At the ML-HSE06 level, K4TeBr2 (I-42d) shows a predicted band gap of 3.12 eV. According to ML-HSEsol, Sb2In2Se5 (Cm) has a predicted band gap of 0.29 eV.